ML-r2SCAN+rVV10 gives K2 Po2 Zn1 (Ibam) a hole eff. mass of 1.41 m_e.